Crystal, Symmetry, System, Method, Remark, Result
Rb₄MgU₃O₁₂, Im3̄m, -, ML-r2SCAN meta-GGA, -, hole eff. mass 2.98 m_e
Sr5Ge2N6, C2/c, (11-2) surface, ML-r2SCAN meta-GGA, -, ionisation energy 2.62 eV
amorphous SiO₂/HfO₂ interface modified by an oxide layer of 75 at.% La and 25 at.% Ta on a cation basis, -, -, ML-r2SCAN meta-GGA, a learned potential made the glass; this method failed a lab check; the HfO2 is largely crystalline, ΔVt -0.501 V
CaZn₁₂H, Cmmm, -, ML-r2SCAN meta-GGA, -, shear modulus μ 46.5 GPa
KTbTe₂, R3̄m, "tellurium vacancy defect (VTe), defect formation energy minimized over growth conditions", ML-r2SCAN+rVV10 with HSE06 band edges, further charges may be stable, formation energy (EF = Eg/2) 0.49 eV
Be₂Ge₂AsSb₃, C2, lithium dopant on a beryllium site (LiBe), ML-HSE06 hybrid DFT, further charges may be stable, (0/1−) acceptor level above the valence band 0.01 eV
Y₄Rh₃Ir, P4/mmm, -, ML-r2SCAN meta-GGA, -, bulk modulus B 123 GPa
K₂Ca₂Al₃Sb₃O₁₃, P1, -, ML-r2SCAN meta-GGA, -, static k value 9.4
Fr2NaPuI6, Fm-3m, -, ML-r2SCAN+U+rVV10, -, hole eff. mass 4.9 m_e
amorphous Al63Hf20Zr17 oxynitride with 28% N, -, -, ML-r2SCAN meta-GGA, a learned potential made the glass, static k value 14.6
ZrGePbO₅, R3̄m, -, ML-r2SCAN meta-GGA, without LO-TO splitting, highest Γ-point phonon frequency 826 1/cm
YMg₃Zn₈(1 0 0) surface, Imma, -, ML-r2SCAN meta-GGA, -, work function φ 4.06 eV